Q: What does ML-HSE give for a-Ga₀.₅₈Si₀.₃₇Sc₀.₀₅Ox (remark: a learned potential made the glass)?
A: The predicted gap with tail states is 4.81 eV.

Q: What does ML-r2SCAN with HSE06's shift give for a-W–Sb–Se (20 at.% W, 29 at.% Sb and 51 at.% Se) (remark: a learned potential made the glass; this method failed a lab check)?
A: The predicted Tauc gap is 1.30 eV.

Task: estimate the ML-r2SCAN+rVV10 result for KTl₂RhBr₆ (P-3m1).
Answer: predicted electronic band gap 1.66 eV

Q: What does ML-r2SCAN+rVV10 give for Au(111)/B-terminated AlB₂(10−14) (aluminium diboride structure) (remark: this method failed a lab check)?
A: The separation work is 2.41 J m⁻².

Q: What does ML-r²SCAN give for Ti2N (I41/amd)?
A: The r2SCAN plasma frequency is 2.99 eV.

Q: What does ML-r²SCAN give for a (1 1 1) slab of LaSbHg₂Cl₄ (Amm2)?
A: The surface energy is 0.14 J m⁻².

Task: estimate the ML-r2SCAN+rVV10 result for the (120) surface of HfIrSiTe6 (Pmn21).
Answer: surface energy 0.33 J m⁻²

Task: estimate the ML-r2SCAN+rVV10 result for a-Ga₀.₆₇In₀.₂₅Hf₀.₀₈Ox (remark: a learned potential made the glass).
Answer: Young's modulus 118 GPa

Task: estimate the ML-evGW0 result for Cd₂HfSe₂S₂ (I4/mmm).
Answer: predicted electronic band gap 1.43 eV

Q: What does ML-HSE06+SOC give for Ga₀.₀₆₂₅Al₀.₉₃₇₅Sb/In₀.₂₅Al₀.₅Ga₀.₂₅Sb, strained to InAs (001) (remark: this method failed a lab check)?
A: The conduction band offset ΔE_c (positive if lower in Al₀.₉₃₇₅Ga₀.₀₆₂₅Sb) is -0.02 eV.

Task: estimate the ML-r²SCAN result for ScMnAu3 (Pm-3m).
Answer: shear modulus G 31.2 GPa

Q: What does ML-r²SCAN give for Mn₂GaSe (P4/mmm)?
A: The shear modulus G is 27.9 GPa.